Predictions of a model fitted to DFT for materials that may not exist:

When calcium manganese phosphide (CaMn₂P₂) [I4/mmm] is calculated with ML-r²SCAN+U and HSE06, the high-frequency relative permittivity is 11.
We ran ML-r²SCAN+rVV10 on Ag₂NO₃I [P2₁2₁2₁] and found that its isotope-pure κ_ph at T = 300 K, averaged over directions (BTE, r2SCAN) is 0.5 W/mK.
When the (101) surface of K10O3Br4 [I4/mmm] (from the bulk band edges) is calculated with ML-r²SCAN+U, the ionization potential is 2.4 eV.
We ran ML-DFT-r2SCAN on a single In ↔ Mg site swap in thallium magnesium indium fluoride (Tl₂MgInF₇) [C2/c] (charge: 0) and found that its energy cost of swapping two nearby atoms is 0.4 eV.